A fitted model's guesses for possibly hypothetical materials (not simulated directly):

Al2Hg9Ge4F24 (P-1, #2) by ML-DFT-PBEsol -> formation enthalpy -2.2 eV/atom
Ba2SrBi2 intermetallic (P-3m1, #164), at a temperature of 300 K by ML-r2SCAN+rVV10 -> lattice thermal conductivity κl in the absence of isotopic disorder 0.9 W/m·K
In (I4/mmm), dilute As solute by ML-DFT (r2SCAN) -> impurity solution energy relative to its pure element 0.4 eV
silver copper oxide AgCu3O2 (R-3m, #166), point defect Rb_{i}, at the defect's most favorable μ limit by ML-r2SCAN with HSE06 band edges (remark: further charges may be stable) -> defect formation energy with EF halfway between the VBM and CBM 2.1 eV